Predictions of a model fitted to DFT for real and hypothetical materials

- TcFeMn₂P₂O₁₂ [No. 44]: ML-r2SCAN+U, with HSE06's ε∞ εs 12.3
- amorphous Si82Ti18 oxide: ML-r2SCAN (remark: a learned potential made the glass) energy of formation (E_form) -2.94 eV/atom
- AlMgCuAgSe₄ [No. 156]: ML-r2SCAN+rVV10 estimated band gap 0.00 eV
- MoCoGaCsF₈ [No. 1]: ML-r2SCAN+U formation energy from the elements -2.68 eV/atom
- AlSb/In0.375Al0.1875Ga0.4375Sb on GaSb(110): ML-HSE06+SOC (remark: this method failed a lab check) valence band lineup (AlSb measured from In₀.₃₇₅Al₀.₁₈₇₅Ga₀.₄₃₇₅Sb) -0.49 eV
- HfZrTeSeO2 [Cmce]: ML-r2SCAN (remark: without LO-TO splitting) highest-frequency Γ mode without LO–TO splitting 625 1/cm
- Tc₃Ti₂ZrSb₃ [No. 129], (110) slab: ML-r2SCAN work function Φ 4.10 eV
- Zr₃GeO₈(101) contacted by Re(0001): ML-r2SCAN+rVV10 with HSE06 band edges (remark: this method failed a lab check) n-type Schottky barrier height 1.78 eV
- Ag₂AlThCl₉ [No. 11], (001) slab: ML-r2SCAN+D4 VBM depth below vacuum 7.28 eV
- Al₂ZnSbAuSe₂S [No. 160]: ML-r2SCAN r2SCAN high-frequency relative permittivity 8.1
- Ga₂AgAsSe₂ [No. 135], Ga–As antisite pair, charge: 0: ML-r2SCAN energy required to interchange two atoms on nearby lattice sites 1.65 eV
- amorphous Ga₀.₃Sb₀.₀₇Te₀.₃₂Se₀.₃₁: ML-HSE06 (remark: a learned potential made the glass) estimated electronic band gap ignoring tail states 1.82 eV
- stack of two CoS₂ monolayers: ML-r2SCAN+rVV10 (remark: this method failed a lab check) separation energy per unit area 0.711 J m⁻²
- TaP(001)/FeSe₂(010) stack: ML-r2SCAN+rVV10 (remark: this method failed a lab check) work of separation per unit area 3.10 J m⁻²
- C₁₀H₁₇OLu [No. 1]: ML-r2SCAN+rVV10 electron effective mass m* 3.5 m0
- Cu host with In solute at T = 500 K: ML-r2SCAN segregation free energy at grain boundaries (ΔF_seg) -0.56 eV
- Ni₂Sr₂FrF₉ [No. 160]: ML-r2SCAN+U hole effective mass 11.8 m0
- MgRh–O-terminated diamond(111) interface: ML-r2SCAN areal energy density of the interface -4.08 J m⁻²
- In₅CoLa [No. 123]: ML-r2SCAN K0 66 GPa
- single-layer WSe₂ supported on Pt(110): ML-r2SCAN+rVV10 with HSE06 band edges (remark: this method failed a lab check) n-type Schottky barrier height 1.02 eV
- Ba2RhSn5 [Cmcm]: ML-r2SCAN estimated band gap 0.00 eV
- Ga₂TlLa₆LiO₂ [No. 194]: ML-r2SCAN+rVV10 estimated band gap 0.00 eV
- In₂Ga₂TcRe₃Si₄ [No. 99]: ML-r2SCAN formation energy from the elements -0.24 eV/atom
- Ca₃BSbN₂ [No. 221], (110) slab: ML-r2SCAN+rVV10 VBM depth below vacuum 2.58 eV
- amorphous Hf34Zr34Ta21La11 oxide: ML-r2SCAN (remark: a learned potential made the glass) static dielectric constant ε0 21.4
- GdZrF7 [P21], (001) surface: ML-r2SCAN+rVV10 VBM depth below vacuum 10.25 eV
- GaCr₄Ge₂N₂ [No. 160]: ML-r2SCAN estimated band gap 0.00 eV
- amorphous Ge₀.₁₅As₀.₂S₀.₆₅: ML-r2SCAN+D3 (remark: a learned potential made the glass) energy of formation (E_form) -0.16 eV/atom
- Sn₂GeRuS₄ [No. 36]: ML-r2SCAN electron effective mass m* 0.65 m0
- CsSbTeO₆ [No. 149], (0001) slab: ML-r2SCAN E_surf 0.34 J m⁻²
- ordered Mg₀.₅Hg₀.₅S [No. 8], S on the Hg site (S_Hg), in the growth that favours it most: ML-r2SCAN+rVV10 with HSE06 band edges (remark: further charges may be stable) defect formation energy at mid-gap 1.91 eV
- MgRb₂H₄ [No. 62]: ML-HSE06 estimated band gap 5.12 eV